A fitted model's guesses for materials that may not exist (not first-principles results):

When amorphous B90Sr10 oxynitride with 84% N is calculated with ML-r²SCAN+rVV10 (remark: a learned potential made the glass), the density is 2.67 g/cm3.
We ran ML-r²SCAN+rVV10 on glassy Hf0.38Zr0.32Ti0.3ON0.67 (remark: a learned potential made the glass) and found that its density is 6.95 g/cm3.
We ran ML-r2SCAN meta-GGA on melt-quenched amorphous Fe82B10Nb8 (remark: a learned potential made the glass) and found that its density is 7.65 g/cm3.
When glassy TiO2-ZrO2 (molar ratio 86:14) is calculated with ML-r²SCAN+rVV10 (remark: a learned potential made the glass), the density is 4.18 g/cm3.